Estimated by a model fitted to DFT

{"formula": "ZrIr3(100) [Pm-3m] on top of PtTe(0001) [R-3m]", "xc": "ML-estimated r2SCAN+rVV10", "work of separation [J/m^2]": 2.59}
{"formula": "P63/mmc WS2(0001) on Fd-3m Si(110)", "xc": "ML-estimated r2SCAN+rVV10", "work of separation [J/m^2]": 0.3}
{"formula": "KLaO2(0001) [R-3m] on top of ZnS(111)B [F-43m]", "xc": "ML-estimated r2SCAN+rVV10", "work of separation [J/m^2]": 1.03}
{"formula": "Nb3Sn(100) [Pm-3n] on top of ZrIr3(100) [Pm-3m]", "xc": "ML-estimated r2SCAN+rVV10", "work of separation [J/m^2]": 5.31}